Task: estimate the ML-HSE06 result for the (10-2) surface of CsZnInAs2 in C2/m (from the bulk band edges).
Answer: ionization potential 3.66 eV